Estimates for ideal, clean interfaces

## In6S7 (100) (P2_1/m) on AlGaAs2 (100) (P-4m2) [zincblende (110)]
ML-predicted r2SCAN+rVV10 results
ideal work of separation (W_sep): 1.08 J/m2

## Sc (0001)/PtCoO2 (11−20) (delafossite type)
ML-predicted r2SCAN+rVV10 results
remark: this method has passed no lab check, and failed one on pairs that react
separation work: 5.06 J/m2

## CuAu (101)/TiO2 (101) (anatase structure)
ML-predicted r2SCAN+rVV10 results
remark: this method failed a lab check: a work of adhesion's change between two substrates
separation work: 0.65 J/m2

## PtSi (011) (Pnma) on Hf2S (0001) (P6_3/mmc)
ML-predicted r2SCAN+rVV10 results
ideal work of separation (W_sep): 4.38 J/m2

## K3Sb (0001) (P6_3/mmc) on Rb2PtS2 (011) (Immm)
ML-predicted r2SCAN+rVV10 results
ideal work of separation (W_sep): 0.37 J/m2

## LaRh2 (110) (Fd-3m) on ZrGe2 (010) (Cmcm)
ML-predicted r2SCAN+rVV10 results
ideal work of separation (W_sep): 3.49 J/m2

## ScSi (010) (Cmcm) on FeAl6 (001) (Cmcm)
ML-predicted r2SCAN+rVV10 results
ideal work of separation (W_sep): 2.13 J/m2

## Au (001)/WO2 (111) (tugarinovite type)
ML-predicted r2SCAN+rVV10 results
remark: this method has passed no lab check, and failed one on pairs that react
separation work: 1.58 J/m2

## GaP (111)B (F-43m) on YI3 (0001) (R-3)
ML-predicted r2SCAN+rVV10 results
ideal work of separation (W_sep): 0.25 J/m2

## Pm-3m TiRu(110) on I4/mcm CuAl2(110)
ML-predicted r2SCAN+rVV10 results
ideal work of separation (W_sep): 3.87 J/m2

## In (101)/Zr-terminated SrZrO3 (101) (orthorhombic perovskite type)
ML-predicted r2SCAN+rVV10 results
remark: this method failed a lab check: a work of adhesion's change between two substrates
separation work: 0.72 J/m2

## I4/mcm Nb5Si3(110) on P63/mmc Zn(0001)
ML-predicted r2SCAN+rVV10 results
ideal work of separation (W_sep): 3.29 J/m2

## La(111) on Mg-ended KMgF3(001) (cubic perovskite structure)
ML-predicted r2SCAN+rVV10 results
remark: this method failed a lab check: a work of adhesion's change between two substrates
separation work: 0.62 J/m2

## LaZn (100) (Pm-3m) on BaF2 (111) (Fm-3m)
ML-predicted r2SCAN+rVV10 results
remark: this method failed a lab check: work of separation
ideal work of separation (W_sep): 0.77 J/m2

## TiSe2 (0001) (P-3m1) on Bi2Ir2O7 (100) (Fd-3m)
ML-predicted r2SCAN+rVV10 results
ideal work of separation (W_sep): 0.55 J/m2

## LaCuOS (102) (P4/nmm) on NaLuS2 (10-14) (R-3m)
ML-predicted r2SCAN+rVV10 results
ideal work of separation (W_sep): 1.09 J/m2

## I4/m Hf5Te4(110) on F-43m InSb(110)
ML-predicted r2SCAN+rVV10 results
remark: this method failed a lab check: work of separation
ideal work of separation (W_sep): 0.57 J/m2

## ZnTe (110) (F-43m) on Ba2BiSbO6 (11-20) (R-3)
ML-predicted r2SCAN+rVV10 results
ideal work of separation (W_sep): 0.59 J/m2

## FeSi2 (010) (Cmce) on Y2SiO5 (11-1) (C2/c)
ML-predicted r2SCAN+rVV10 results
ideal work of separation (W_sep): 1.26 J/m2

## TlBiTe2 (0001) (R-3m) on YCuS2 (001) (Pnma)
ML-predicted r2SCAN+rVV10 results
ideal work of separation (W_sep): 0.36 J/m2

## CuTe (001) (Pmmn) on NbIr (101) (P4/mmm)
ML-predicted r2SCAN+rVV10 results
ideal work of separation (W_sep): 1.44 J/m2

## ZrMo2 (111) (Fd-3m) on CaZn2P2 (0001) (P-3m1)
ML-predicted r2SCAN+rVV10 results
remark: this method failed a lab check: work of separation
ideal work of separation (W_sep): 2.98 J/m2

## W2C (101) (Pbcn) on RbO (001) (Immm)
ML-predicted r2SCAN+rVV10 results
remark: this method failed a lab check: work of separation
ideal work of separation (W_sep): 0.44 J/m2

## RbF (100) (Fm-3m) on Cu2CdSnTe4 (001) (I-42m)
ML-predicted r2SCAN+rVV10 results
ideal work of separation (W_sep): 0.26 J/m2

## P42/mnm IrO2(101) on Fd-3m HfW2(111)
ML-predicted r2SCAN+rVV10 results
ideal work of separation (W_sep): 6.15 J/m2

## BiOF (001) (P4/nmm) on LaBO3 (101) (Pnma)
ML-predicted r2SCAN+rVV10 results
ideal work of separation (W_sep): 0.56 J/m2

## K2Pt (110) (Fm-3m) on TaRuSb (110) (F-43m)
ML-predicted r2SCAN+rVV10 results
ideal work of separation (W_sep): 1.68 J/m2

## YB6 (110) (Pm-3m) on TaO2 (101) (P4_2/mnm)
ML-predicted r2SCAN+rVV10 results
ideal work of separation (W_sep): 2.35 J/m2

## TaP (101) (I4_1md) on Co2FeAl (111) (Fm-3m)
ML-predicted r2SCAN+rVV10 results
ideal work of separation (W_sep): 4.14 J/m2

## LaH2 (111) (Fm-3m) on HfSiS (001) (P4/nmm)
ML-predicted r2SCAN+rVV10 results
ideal work of separation (W_sep): 1.23 J/m2

## TiAl3 (001) (I4/mmm) on SnO (001) (P4/nmm)
ML-predicted r2SCAN+rVV10 results
remark: this method failed a lab check: work of separation
ideal work of separation (W_sep): 1.53 J/m2

## Pm-3n V3Ge(110) on Cmcm Pd3Te2(010)
ML-predicted r2SCAN+rVV10 results
ideal work of separation (W_sep): 3.95 J/m2